Calculated results with some random noise added

- La2O3, interstitially diffusing B in charge state -1, hexagonal, unpaired electrons: 2: approximate r2SCAN (remark: If the spin changes on the way, to 0 unpaired electrons, the barrier in r2SCAN could be as low as 1.32 eV; If the spin changes on the way, to 0 unpaired electrons, the barrier in HSE06 could be as low as 1.39 eV) migration enthalpy (within the (0 0 1) plane) 1.94 eV
- MgO [Fm-3m], interstitial H [+1], rock-salt: approximate r2SCAN activation energy for migration (in all three dimensions) 0.61 eV
- GeO2, C(O) diffusing via V(O) with charge -2, α-quartz: approximate HSE06 activation energy for migration (along [0 0 1]) 2.15 eV
- BeO, interstitial Li atoms in the +1 charge state, wurtzite: approximate HSE06 rate-limiting migration barrier (within the (0 0 1) plane) 1.7 eV